| Formula | Space group | Method | Remark | Highest zone-center phonon frequency [cm-1] |
|---|---|---|---|---|
| Bi2BaSi3O10 | #11 | ML-r²SCAN | without LO-TO splitting | 1076 |
| AlW3 | #221 | ML-r²SCAN | without LO-TO splitting | 314 |
| K3SnCl7 | P42cm | ML-r²SCAN+rVV10 | without LO-TO splitting | 328 |
| Sc2TeS6 | #136 | ML-r²SCAN | without LO-TO splitting | 387 |